Estimates, from a fitted model

Columns: ML-estimated electrical resistivity [μΩ cm]; ML-estimated bulk modulus B [GPa]
Ba4Re6O19 = 120 140
CaCr2Ge2 = 170 71
CaAgSn [P6_3/mmc] = 31 54
Na2BiPb = 51 26
MgIr = 7.9 160
PrNbCd3 = 52 71
Mo3AsBr = 170 80
Cr3Au = 110 170